Crystal & Theory & Remark & Work of separation [J m⁻²] \\
\hline
CoSi$_2$ (110) with a TiAl (101) overlayer & ML-r2SCAN+rVV10 & this method failed a lab check & 3.8 \\
Ni(001) on Ti-ended Ti2AlC(0001) (211 MAX structure) & ML-r2SCAN+rVV10 & this method failed a lab check & 5.6 \\
CuAu(101) on YTaO4(010) (M′-fergusonite structure) & ML-r2SCAN+rVV10 & this method failed a lab check & 0.6 \\
α-silicon nitride-structured Si$_3$N$_4$ (0001) with a RuAl (110) overlayer & ML-r2SCAN+rVV10 & this method failed a lab check & 2.4 \\
Nb$_2$O$_5$ (110) with an Ag (111) overlayer & ML-r2SCAN+rVV10 & this method failed a lab check & 0.7 \\
ReB$_2$ (10−10) with a Cu (111) overlayer & ML-r2SCAN+rVV10 & this method failed a lab check & 3.9 \\
Mo-terminated SrMoO$_3$ (001) with a Pb (111) overlayer & ML-r2SCAN+rVV10 & this method failed a lab check & 1.0 \\
ZrO2-terminated BaZrO$_3$ (001) with a Cd (0001) overlayer & ML-r2SCAN+rVV10 & this method failed a lab check & 0.7 \\